Properties predicted by machine learning for possibly hypothetical materials (not calculations)

Within ML-r2SCAN+rVV10, 1L-PdSe2 in contact with CoSi2(111) is found to have a unrelaxed work of separation of 2.07 J/m².
Within ML-r2SCAN+rVV10, 1L-PtSe2 in contact with TiC(100) is found to have a unrelaxed work of separation of 0.65 J/m².
Within ML-r2SCAN+rVV10, 1L-MoSe2 in contact with Pt(100) is found to have a unrelaxed work of separation of 1.43 J/m².
Within ML-r2SCAN+rVV10, 1L-h-BN in contact with Tl(0001) is found to have a unrelaxed work of separation of 0.28 J/m².
monolayer GaS on Ru(10-10) was studied in ML-r2SCAN+rVV10, where its unrelaxed work of separation equals 1.39 J/m².
Within ML-r2SCAN+rVV10, monolayer ZrSe2 on Pt3Sn(111) is found to have a unrelaxed work of separation of 0.99 J/m².
Within ML-r2SCAN+rVV10, 1L-GeS in contact with ZrN(100) is found to have a unrelaxed work of separation of 1.36 J/m².
Within ML-r2SCAN+rVV10, 1L-antimonene in contact with Mo(111) is found to have a unrelaxed work of separation of 4.08 J/m².
Within ML-r2SCAN+rVV10, 1L-HfSe2 in contact with RhTe2 is found to have a unrelaxed work of separation of 0.28 J/m².
Within ML-r2SCAN+rVV10, 1L-MoS2 in contact with Ru(11-20) is found to have a unrelaxed work of separation of 2.33 J/m².
1L-GeS in contact with Sb(01-12) was studied in ML-r2SCAN+rVV10, where its unrelaxed work of separation equals 0.40 J/m².
Within ML-r2SCAN+rVV10, 1L-ZrSe2 in contact with Ni(111) is found to have a unrelaxed work of separation of 1.33 J/m².
Within ML-r2SCAN+rVV10, 1L-Bi2Se3 in contact with MoSi2(110) is found to have a unrelaxed work of separation of 1.21 J/m².
Within ML-r2SCAN+rVV10, 1L-ZrS2 in contact with Cd(0001) is found to have a unrelaxed work of separation of 0.59 J/m².
1L-SnSe in contact with CoSi2(111) was studied in ML-r2SCAN+rVV10, where its unrelaxed work of separation equals 0.94 J/m².
1L-InSe in contact with Pt3Sn(111) was studied in ML-r2SCAN+rVV10, where its unrelaxed work of separation equals 0.57 J/m².
Within ML-r2SCAN+rVV10, monolayer α-In2Se3 (octahedral In down) on RuO2(110) is found to have a unrelaxed work of separation of 0.48 J/m².
Within ML-r2SCAN+rVV10, monolayer SnSe2 on 1T-TaSe2 is found to have a unrelaxed work of separation of 0.25 J/m².
Within ML-r2SCAN+rVV10, 1L-GaSe in contact with PtTe is found to have a unrelaxed work of separation of 0.28 J/m².
Within ML-r2SCAN+rVV10, 1L-Bi2Te3 in contact with Sb(0001) is found to have a unrelaxed work of separation of 0.29 J/m².
Within ML-r2SCAN+rVV10, monolayer antimonene on Au(111) is found to have a unrelaxed work of separation of 0.95 J/m².
1L-WSSe (Se side down) in contact with Ir(100) was studied in ML-r2SCAN+rVV10, where its unrelaxed work of separation equals 1.41 J/m².
Within ML-r2SCAN+rVV10, 1L-MoTe2 in contact with NbC(100) is found to have a unrelaxed work of separation of 0.74 J/m².
1L-Bi2Te3 in contact with Rh(100) was studied in ML-r2SCAN+rVV10, where its unrelaxed work of separation equals 3.07 J/m².
Within ML-r2SCAN+rVV10, monolayer GaSe on Os(0001) is found to have a unrelaxed work of separation of 0.99 J/m².
Within ML-r2SCAN+rVV10, 1L-WSSe (Se side down) in contact with RhTe2 is found to have a unrelaxed work of separation of 0.31 J/m².
Within ML-r2SCAN+rVV10, 1L-WSi2N4 in contact with Au(100) is found to have a unrelaxed work of separation of 0.50 J/m².
Within ML-r2SCAN+rVV10, monolayer BiOBr on Au(100) is found to have a unrelaxed work of separation of 0.41 J/m².
1L-PdS2 in contact with W(111) was studied in ML-r2SCAN+rVV10, where its unrelaxed work of separation equals 5.79 J/m².
monolayer PtS2 on PtTe was studied in ML-r2SCAN+rVV10, where its unrelaxed work of separation equals 0.34 J/m².
monolayer h-BN on TiSe2 was studied in ML-r2SCAN+rVV10, where its unrelaxed work of separation equals 0.26 J/m².
1L-PtS2 in contact with Sb(01-12) was studied in ML-r2SCAN+rVV10, where its unrelaxed work of separation equals 0.39 J/m².